hexagonal AgEuIn [P-62m] was studied in ML-DFT-r2SCAN, where its average speed of sound equals 1.8 km s⁻¹.
cubic AsLa₄Ni₁₂ [Im-3m] was studied in ML-DFT-r2SCAN, where its average speed of sound equals 2.1 km s⁻¹.
Within ML-r²SCAN+rVV10, orthorhombic ordered Ba₀.₂Sr₀.₈Bi [Immm] is found to have an average speed of sound of 1.8 km s⁻¹.
orthorhombic Fe₃IrZr₄ [Pmmm] was studied in ML-DFT-r2SCAN, where its average speed of sound equals 2.6 km s⁻¹.
monoclinic La₂Mg₂Sr [C2] was studied in ML-DFT-r2SCAN, where its average speed of sound equals 2.1 km s⁻¹.
Sr4Bi3MgO12 [Im-3m] was studied in ML-DFT-r2SCAN, where its average speed of sound equals 3.6 km s⁻¹.
Within ML-DFT-r2SCAN, Ba10ZrAl2Co4TeRh4 [P-6m2] is found to have an average speed of sound of 1.7 km s⁻¹.
tetragonal Au₃Pd₄W [P4/mmm] was studied in ML-DFT-r2SCAN, where its average speed of sound equals 2.0 km s⁻¹.
tetragonal ordered YMg₀.₂Zn₀.₈ [P4/mmm] was studied in ML-DFT-r2SCAN, where its average speed of sound equals 2.9 km s⁻¹.
tetragonal ordered BaMg₀.₈Zn₀.₂ [P4/mmm] was studied in ML-DFT-r2SCAN, where its average speed of sound equals 2.0 km s⁻¹.
tetragonal Cu₂RhZn₅ [I4/mmm] was studied in ML-DFT-r2SCAN, where its average speed of sound equals 2.7 km s⁻¹.
Within ML-DFT-r2SCAN, tetragonal AgGaPtRh [I-4m2] is found to have an average speed of sound of 2.4 km s⁻¹.
rhombohedral Al₆Ge₄NiY₂ [R-3m] was studied in ML-DFT-r2SCAN, where its average speed of sound equals 4.0 km s⁻¹.
tetragonal Al₂CFe₄Sc₂ [I4/mmm] was studied in ML-DFT-r2SCAN, where its average speed of sound equals 3.9 km s⁻¹.
Within ML-DFT-r2SCAN, Sc3FeSe [P21/m] is found to have an average speed of sound of 3.1 km s⁻¹.
rhombohedral B₄DyZr [R-3m] was studied in ML-DFT-r2SCAN, where its average speed of sound equals 5.6 km s⁻¹.
Within ML-DFT-r2SCAN, Mg2Ge2RuRh3 [I4/mmm] is found to have an average speed of sound of 3.4 km s⁻¹.
Within ML-DFT-r2SCAN, MnFe5B3 [Fmmm] is found to have an average speed of sound of 4.7 km s⁻¹.
monoclinic GeNbO₄ [C2/m] was studied in ML-r²SCAN+U, where its average speed of sound equals 4.3 km s⁻¹.
Within ML-DFT-r2SCAN, tetragonal Ni₆SrTe₂ [I4mm] is found to have an average speed of sound of 2.5 km s⁻¹.
tetragonal Al₃La₂Pd₂ [P-42m] was studied in ML-DFT-r2SCAN, where its average speed of sound equals 2.4 km s⁻¹.
tetragonal CoIn₂NiTa [I-4m2] was studied in ML-DFT-r2SCAN, where its average speed of sound equals 2.6 km s⁻¹.
Within ML-DFT-r2SCAN, cubic Ni₆SbZr₁₂ [Im-3] is found to have an average speed of sound of 2.7 km s⁻¹.
Within ML-DFT-r2SCAN, monoclinic Al₂C₃Mo₂ [C2/m] is found to have an average speed of sound of 5.2 km s⁻¹.